These calculated values have been blurred a little, so none is exact

When a La dopant on a Ca site neighboring a vacant F site (LaCa–VF) in calcium fluoride (CaF2) (Fm-3m) is calculated with approximate HSE06, the complex binding energy (La_Ca[0] + Va_F[-1] ⇌ (La_Ca–Va_F)[-1], energy released on pairing) is 0.6 eV.
When a N dopant on an O site neighboring a Si dopant on a La site (NO–SiLa) in hexagonal lanthanum oxide is calculated with approximate HSE06, the complex binding energy (neutral defects, energy released on pairing) is 3.5 eV.
We ran approximate HSE06 on Mg on Cu's site next to Mg on Cu's site in Cu2O (Pn-3m) (remark: the host may rearrange around Mg_Cu–Mg_Cu(0)) and found that its transition level (+2/0) above Ev is 0.77 eV.
We ran approximate HSE06 on N on O's site next to Sr on Hf's site in HfO2 (Pca21) and found that its complex binding energy (N_O[+3] + Sr_Hf[-1] ⇌ (N_O–Sr_Hf)[+2], energy released on pairing) is 1.77 eV.
When N on a lattice site neighboring S on a lattice site (NSi–SSi) in silicon (Si) is calculated with approximate HSE06, the complex binding energy (Fermi level in the middle of the gap, energy released on pairing) is 2.29 eV.
We ran approximate r2SCAN on interstitial Zn diffusion in bulk 2H-tungsten diselenide (q = 0) and found that its 2D migration barrier in the (0 0 1) plane is 1.05 eV.
When a C dopant on an O site neighboring a Ge dopant on a Zr site (CO–GeZr) in monoclinic zirconia (P2_1/c) is calculated with approximate HSE06 (remark: the host may rearrange around C_O–Ge_Zr(+6); C_O–Ge_Zr(+6) may not be converged; C_O(+6) may not be converged), the complex binding energy (C_O[+6] + Ge_Zr[0] ⇌ (C_O–Ge_Zr)[+6], energy released on pairing) is 0.95 eV.
We ran approximate HSE06 on Ga on Si's site next to Mg on Si's site in 4H-SiC (P63mc) and found that its complex binding energy (Fermi level in the middle of the gap, energy released on pairing) is -0.86 eV.
When an Al dopant on an Y site neighboring a N dopant on an O site (AlY–NO) in cubic yttrium oxide (Ia-3) is calculated with approximate HSE06, the transition level (+4/+3) above Ev is 1.18 eV.
When an Al dopant on a Ti site neighboring a vacant O site (AlTi–VO) in tetragonal strontium titanate (I4/mcm) is calculated with approximate HSE06 (remark: sensitive to the host's soft mode; the perfect host can distort, which the reference lacks), the complex binding energy (Fermi level at the host's own trapped hole's level, energy released on pairing) is 0.63 eV.
We ran approximate HSE06 on a Zn dopant on a Ga site neighboring the H interstitial (Zn_Ga–H_i) in gallium phosphide (GaP) and found that its transition level (0/-2) above Ev is 1.92 eV.
We ran approximate HSE06 on a vacant Ga site neighboring the Li interstitial (Va_Ga–Li_i) in gallium arsenide (GaAs) (remark: the atom fills the vacancy; v_Ga can rearrange into a lower defect) and found that its complex binding energy (Fermi level at the conduction band minimum, energy released on pairing) is 2.5 eV.